Estimated by a model fitted to DFT

Ge-I, Sn_Ge substitution paired with Te at a Ge site
functional: ML-estimated HSE06
binding energy, neutral complex from neutral partners: 0.06 eV

β-Ga2O3 in C2/m, Sc_Ga-Be_i complex
functional: ML-HSE06
binding energy for all-neutral constituents: 0.22 eV

zinc-blende BN, complex of a Hf_B substitution and Hf in place of one B atom
functional: estimated HSE06
fixed-charge binding energy (q = -1): 1.96 eV

GaP, Pd_i^0, zinc-blende
functional: surrogate r2SCAN
energy barrier for diffusion (excluding formation): 0.48 eV

orthorhombic Si2N2O, Li on Si's site next to N on O's site
functional: ML-predicted HSE06
remark: shallow levels aren't counted
+2/+1 level relative to the VBM: 0.88 eV

alpha-quartz SiO2 in P3221, nearest-neighbor pair of a Re_Si substitution and phosphorus substituting for oxygen
functional: ML-HSE06
remark: shallow levels aren't counted
energy of the +4/+3 transition above the valence band top: 0.15 eV

sapphire (Al2O3), Hf on Al's site next to interstitial Co
functional: ML-predicted HSE06
remark: shallow levels aren't counted
distance of the +1/0 level below the conduction band: 1.9 eV

anatase TiO2, complex of a single W atom replacing Ti and one Y atom in place of a host Ti atom at nearest-neighbour separation
functional: ML-HSE06
binding energy with pair and constituents neutral: 2.71 eV